Properties predicted by machine learning

Within ML-DFT-r2SCAN, Ca3MgAu3 (Cmcm) is found to have a root-mean-square Fermi velocity of 5.35 ×10⁵ m/s.
Ag1 Be1 Cr1 F6 (C2/c) was studied in ML-r2SCAN+U, where its vibrational free energy at 200 K equals 46.1 meV atom⁻¹.